Estimates from a network trained on simulations

We ran ML-r2SCAN on K₂Pa₃UO₁₂ (R-3m) and found that its ΔE(VB1–VB2) is 0.116 eV. When Cr11IrB8 (P2/m) is calculated with ML-r2SCAN, the C44 is 207.7 GPa. When Ti₃C₂S (P6₃/mmc) is calculated with ML-r2SCAN, the volume-specific absorption cross-section σ_abs/V of a small sphere in H₂O (400–700 nm) is 16.1 μm²/μm³. We ran ML-r2SCAN+SOC on C₆H₄BO₂I (C2/c) and found that its magnitude of the valence-band spin splitting is 0.00 meV. When amorphous W₀.₆B₀.₄O₂.₄ is calculated with ML-r2SCAN+rVV10 (remark: a learned potential made the glass), the ⟨CN_cation⟩ is 4.46. When Mg4SbPO (I4mm) is calculated with ML-r2SCAN+rVV10, the energy of the next conduction band above the lowest one is 0.55 eV. We ran ML-r2SCAN shifted to the HSE06 gap+SOC on FrScS2 (R-3m) and found that its refractive index along the c axis at 589 nm is 2.44. We ran ML-r2SCAN on Y₃In₂Co (P4/mmm) and found that its 633 nm reflectance is 51.2 %. When Mg₂ScV₃O₁₁ (P-1) is calculated with ML-r2SCAN+U, the C33 is 176 GPa. We ran ML-r2SCAN on TbIn2Si2 (P4/nmm) and found that its B/G ratio is 3.61. We ran ML-r2SCAN on Y₆Bi₂CS₁₄ (P3) and found that its phonon band center is 210 1/cm. We ran ML-r2SCAN on Co₂CuNi₆IrRu (Pmmm) and found that its ε_2 at 5 eV excluding the intraband (Drude) term is 5.48.